Q: What does ML-r2SCAN give for Cu4Re6Ag5Pd10 (space group P2/c)?
A: The interband ε_2 at 3 eV is 15.9.

Q: What does ML-r2SCAN give for Mg8Pt2Si (space group #71)?
A: The interband ε_2 at 3 eV is 13.1.

Task: estimate the ML-r2SCAN result for Ti2NiGe2 (space group #12).
Answer: interband ε_2 at 3 eV 14.3

Q: What does ML-r2SCAN give for LaAgAuIn (space group #216)?
A: The interband ε_2 at 3 eV is 7.20.

Q: What does ML-r2SCAN give for MnRu2Zn (space group #123)?
A: The interband ε_2 at 3 eV is 21.0.

Task: estimate the ML-r2SCAN result for TaV4B2 (space group #65).
Answer: interband ε_2 at 3 eV 20.8

Task: estimate the ML-r2SCAN result for Ca2NiSi3 (space group P6/mmm).
Answer: interband ε_2 at 3 eV 12.1

Task: estimate the ML-r2SCAN result for Ba2Pt2AgSi3 (space group #8).
Answer: interband ε_2 at 3 eV 8.4

Task: estimate the ML-r2SCAN result for ScGe12Pt12Au (space group #8).
Answer: interband ε_2 at 3 eV 16.9

Q: What does ML-r2SCAN give for ScTi2Mo (space group P4/mmm)?
A: The interband ε_2 at 3 eV is 17.9.

Q: What does ML-r2SCAN give for Pd6CuAl2 (space group #69)?
A: The interband ε_2 at 3 eV is 8.9.

Q: What does ML-r²SCAN+rVV10 give for BaPt4Ge2 (space group P42/mnm)?
A: The interband ε_2 at 3 eV is 12.4.